{"compound": "TaW₂N₅", "space_group": "Pc", "method": "ML-DFT (r2SCAN)", "bulk elastic modulus [GPa]": 312}
{"compound": "amorphous Al49B41Sc10 oxynitride with 36% N", "method": "ML-r2SCAN with HSE06's shift", "remark": "a learned potential made the glass; this method failed a lab check", "predicted E_Tauc [eV]": 4.76}
{"compound": "lutetium", "space_group": "P6/mmm", "system": "dilute Ge solute", "method": "ML-DFT (r2SCAN)", "solution energy relative to the elemental solute [eV]": -1.26}
{"compound": "GaTa₃N₆", "space_group": "Cmc2₁", "system": "(111) face", "method": "ML-DFT (r2SCAN)", "ionization potential [eV]": 5.86}
{"compound": "BaCoSn₂Ge", "space_group": "I4mm", "system": "neutral Ba monovacancy, Ba-rich growth conditions", "method": "ML-DFT (r2SCAN)", "defect formation enthalpy ΔHf [eV]": 3.35}
{"compound": "BiNbO4", "space_group": "C2/c", "system": "Zr on Nb's site", "method": "an ML model of the study of a defect (r2SCAN, against HSE06's band edges)", "remark": "further charges may be stable", "defect formation energy for a midgap Fermi level, minimized over the allowed atomic chemical potentials [eV]": -0.41}
{"compound": "amorphous Si–Se–S (6 at.% Si, 90 at.% Se and 4 at.% S)", "method": "ML-r2SCAN with HSE06's shift", "remark": "a learned potential made the glass; this method failed a lab check", "predicted E_Tauc [eV]": 1.52}
{"compound": "amorphous Ti oxide", "method": "ML-r2SCAN+rVV10", "remark": "a learned potential made the glass", "Young's modulus [GPa]": 124}
{"compound": "quadruple perovskite strontium copper titanate", "system": "(310) face", "method": "ML-DFT (r2SCAN)", "ionization potential [eV]": 5.54}
{"compound": "Sc₆Co₂Cu₃Sb₄S₄", "space_group": "Pmmm", "system": "(101) face", "method": "ML-DFT (r2SCAN)", "surface energy per unit area [J/m²]": 0.90}
{"compound": "amorphous SiGeOx (Si:Ge = 69:31)", "method": "ML-DFT (r2SCAN)", "remark": "a learned potential made the glass", "static dielectric constant": 4.28}
{"compound": "Pb₂VOF₆", "space_group": "C2/c", "method": "ML-r2SCAN+U", "remark": "without LO-TO splitting", "ω_max(Γ) [cm-1]": 818}
{"compound": "silver hexafluoroantimonate", "space_group": "R3̄", "system": "(101̄4) face, from the bulk band edges", "method": "ML-DFT (r2SCAN)", "ionization potential [eV]": 8.17}
{"compound": "K3Cu3Sb2", "space_group": "R-3m", "method": "ML-r2SCAN+rVV10", "formation energy [eV per atom]": -0.30}
{"compound": "In₇Si", "space_group": "Fm3̄m", "system": "Si and In on each other's sites, charge: 0", "method": "ML-DFT (r2SCAN)", "energy required to interchange two atoms on nearby lattice sites [eV]": 0.12}
{"compound": "fcc tantalum", "system": "dilute Se solute", "method": "ML-DFT (r2SCAN)", "solution energy relative to the elemental solute [eV]": 0.15}